Approximate values: calculated results with some random noise added.

The approximate DFT-r2SCAN functional places the grain boundary segregation free energy for Sn in the Ti matrix (T = 600 K) at about -0.3 eV.
We report the approximate DFT-r2SCAN grain boundary segregation free energy for N in the Ti matrix (T = 800 K) as about -0.1 eV.
The table lists the approximate DFT-r2SCAN grain boundary segregation free energy for Nb in the Al matrix (T = 500 K) as about -0.27 eV.
For a system consisting of Br in the Pt matrix (T = 500 K), the approximate DFT-r2SCAN grain boundary segregation free energy is -1.3 eV.
The approximate DFT-r2SCAN functional places the grain boundary segregation free energy for Au in the Rh matrix (T = 600 K) at about -0.44 eV.
With approximate DFT-r2SCAN, the grain boundary segregation free energy for Se in Ru at 550 K is -1.40 eV.
The grain boundary segregation free energy for Li in the Ag matrix (T = 500 K), according to approximate DFT-r2SCAN, is 0.06 eV.
The grain boundary segregation free energy obtained with approximate DFT-r2SCAN for Tc in the Au matrix (T = 500 K) is about -0.3 eV.
If you need the grain boundary segregation free energy for Cr in the Au matrix (T = 800 K), approximate DFT-r2SCAN gives about 0.2 eV.
In the approximate DFT-r2SCAN description of B in Pd at 450 K, the grain boundary segregation free energy is -0.3 eV.
For Fe in the Ta matrix (T = 650 K), the grain boundary segregation free energy at the approximate DFT-r2SCAN level of theory is -0.66 eV.
